DyGaCu2S4 displays an ML-estimated direct gap of 2.7 electron-volts.
As for FeICl, its ML-estimated direct band gap is 2.0 eV.